Crystal & Theory & Estimated band gap E$_g$ of the first layer [eV] \\
\hline
Ga$_{0.875}$In$_{0.125}$Sb–Al$_{0.625}$In$_{0.375}$Sb heterointerface, strained to InP (001) & ML-HSE06 with spin–orbit coupling & 0.51 \\
Zn0.5625Cd0.4375Se/GaAs on InP(001) & ML-HSE06 with spin–orbit coupling & 1.8 \\
InAs0.5625P0.4375/In0.8125Al0.1875As0.75Sb0.25 on GaSb(001) & ML-HSE06 with spin–orbit coupling & 0.6 \\
AlP$_{0.4375}$As$_{0.5625}$–Hg$_{0.125}$Zn$_{0.3125}$Mg$_{0.5625}$S$_{0.125}$Se$_{0.875}$ heterointerface, strained to GaAs (110) & ML-HSE06 with spin–orbit coupling & 2.0 \\
In$_{0.9375}$Al$_{0.0625}$As$_{0.9375}$Sb$_{0.0625}$–InSb$_{0.5}$P$_{0.5}$ heterointerface, strained to GaSb (001) & ML-HSE06 with spin–orbit coupling & 0.29 \\
GaP$_{0.0625}$As$_{0.9375}$–Ge$_{0.875}$Si$_{0.125}$ heterointerface, strained to GaAs (001) & ML-HSE06 with spin–orbit coupling & 1.3 \\
GaAs0.9375Sb0.0625/GaAs0.875Sb0.125 on GaAs(001) & ML-HSE06 with spin–orbit coupling & 1.1 \\
InSb–Al$_{0.25}$In$_{0.75}$As heterointerface, strained to GaAs (001) & ML-HSE06 with spin–orbit coupling & 0.08 \\
Hg0.625Cd0.375Se/MgS0.3125Te0.6875 on CdTe(110) & ML-HSE06 with spin–orbit coupling & 0.12 \\
In0.1875Al0.8125N/Al0.3125Ga0.6875N on AlN(0001) & ML-HSE06 with spin–orbit coupling & 3.7 \\
Cd$_{0.3125}$Hg$_{0.6875}$Te–Mg$_{0.4375}$Cd$_{0.5625}$Te heterointerface, strained to CdTe (001) & ML-HSE06 with spin–orbit coupling & 0.14 \\
ZnO–Ga$_{0.8125}$In$_{0.1875}$N heterointerface, strained to ZnO (0001) & ML-HSE06 with spin–orbit coupling & 2.5 \\
Ge$_{0.96875}$Si$_{0.03125}$–Si$_{0.5}$Ge$_{0.4375}$Sn$_{0.0625}$ heterointerface, strained to GaAs (001) & ML-HSE06 with spin–orbit coupling & 0.7 \\
AlAs0.5Sb0.5/In0.8125Ga0.1875As on GaAs(001) & ML-HSE06 with spin–orbit coupling & 1.2 \\
Al$_{0.4375}$In$_{0.5625}$As–Ga$_{0.9375}$Al$_{0.0625}$As heterointerface, strained to GaAs (001) & ML-HSE06 with spin–orbit coupling & 1.4 \\
AlSb$_{0.9375}$As$_{0.0625}$–In$_{0.5}$Al$_{0.5}$As$_{0.25}$P$_{0.75}$ heterointerface, strained to ZnTe (001) & ML-HSE06 with spin–orbit coupling & 1.5 \\
Zn0.1875Cd0.8125Se/Hg0.1875Cd0.125Mg0.6875Se on HgSe(001) & ML-HSE06 with spin–orbit coupling & 1.4 \\
Al0.6875Ga0.3125As/InP on GaSb(001) & ML-HSE06 with spin–orbit coupling & 0.8 \\
Cd$_{0.5625}$Zn$_{0.4375}$Se–In$_{0.9375}$Al$_{0.0625}$Sb$_{0.125}$P$_{0.875}$ heterointerface, strained to ZnS$_{0.4375}$Se$_{0.5625}$ (110) & ML-HSE06 with spin–orbit coupling & 1.6 \\
Ge–Ge$_{0.71875}$Si$_{0.28125}$ heterointerface, strained to Si (110) & ML-HSE06 with spin–orbit coupling & 0.31 \\
Zn$_{0.375}$Hg$_{0.625}$S–Ga$_{0.6875}$In$_{0.3125}$As heterointerface, strained to InP (001) & ML-HSE06 with spin–orbit coupling & 1.0 \\
Ga$_{0.0625}$In$_{0.9375}$As–InAs$_{0.5}$P$_{0.25}$Sb$_{0.25}$ heterointerface, strained to InP (001) & ML-HSE06 with spin–orbit coupling & 0.34 \\
Si0.90625Ge0.09375/Si0.625Ge0.375 on GaAs(110) & ML-HSE06 with spin–orbit coupling & 0.8 \\
Hg$_{0.5625}$Cd$_{0.3125}$Mg$_{0.125}$Te–Cd$_{0.875}$Hg$_{0.125}$Te heterointerface, strained to CdTe (110) & ML-HSE06 with spin–orbit coupling & 0.45 \\
Al$_{0.8125}$Ga$_{0.1875}$As$_{0.9375}$P$_{0.0625}$–In$_{0.3125}$Al$_{0.6875}$As$_{0.875}$P$_{0.125}$ heterointerface, strained to Ge (110) & ML-HSE06 with spin–orbit coupling & 2.0 \\
Al$_{0.5}$In$_{0.5}$Sb–Ga$_{0.125}$Al$_{0.875}$Sb heterointerface, strained to In$_{0.5}$Al$_{0.5}$Sb (001) & ML-HSE06 with spin–orbit coupling & 1.0 \\
Hg0.25Cd0.75Se/Al0.75Ga0.25As on Al0.4375Ga0.5625Sb(001) & ML-HSE06 with spin–orbit coupling & 0.8 \\
Al$_{0.3125}$In$_{0.6875}$Sb–Al$_{0.9375}$In$_{0.0625}$As heterointerface, strained to In$_{0.625}$Al$_{0.375}$Sb (001) & ML-HSE06 with spin–orbit coupling & 0.6 \\
In$_{0.125}$Al$_{0.875}$N–Al$_{0.875}$In$_{0.125}$N heterointerface, strained to AlN (0001) & ML-HSE06 with spin–orbit coupling & 4.4 \\
InSb$_{0.9375}$As$_{0.0625}$–Ga$_{0.4375}$In$_{0.5625}$Sb heterointerface, strained to In$_{0.0625}$Al$_{0.9375}$Sb (001) & ML-HSE06 with spin–orbit coupling & 0.11 \\
Cd$_{0.6875}$Zn$_{0.3125}$Te–Mg$_{0.1875}$Cd$_{0.8125}$Te heterointerface, strained to CdTe (001) & ML-HSE06 with spin–orbit coupling & 1.3 \\
InP$_{0.9375}$As$_{0.0625}$–AlSb$_{0.875}$As$_{0.125}$ heterointerface, strained to AlAs$_{0.5}$Sb$_{0.5}$ (001) & ML-HSE06 with spin–orbit coupling & 1.3 \\